Approximate values from a learned model for possibly hypothetical materials (not calculations):

[ML-HSE06+D3] Mg2Bi2Se5 (P-3m1): D_calc = 6.54 g/cc
[ML-r2SCAN] MgPtZnAg (F-43m): reflectance (λ = 450 nm) = 49.8 %
[ML-r2SCAN] CaNi6Sn6 (Immm): R_min at the reflectivity dip = 44.5 %
[ML-r2SCAN+rVV10] Zr5O4 (I4/m): R_min at the reflectivity dip = 46.9 %
[ML-PBEsol+U, of the electrons alone, at long wavelengths] CaCrP2O7 (Cc): refr. index = 1.77
[ML-r2SCAN+rVV10 shifted to the HSE06 gap] In2LaNpSe4 (P2/m): direct contribution to the absorption coefficient at 589 nm = 4.9 per μm
[ML-r2SCAN+rVV10] Cu(001)/ZrO2(−111) (baddeleyite structure) interface (remark: this method failed a lab check): Young contact angle θY = 117 °
[ML-r2SCAN] Zr2Ru3Ga2 (C2/m): real part of the dielectric function at 633 nm = 9.2
[ML-r2SCAN+rVV10] LaY3Ta4Te16 (P2/m): D_calc = 6.89 g/cc
[ML-r2SCAN] BaCa7Cu3Rh9S26 (Pbcm), at 300 K: median mean free path of heat-carrying phonons = 30.7 nm
[ML-r2SCAN] Cu3In (Pm-3n): lowest plasmon excitation energy = 12.8 eV
[ML-r2SCAN+rVV10 shifted to the HSE06 gap] SbUSe4 (P2/m): direct optical absorption onset E_onset at 10 μm⁻¹ = 1.83 eV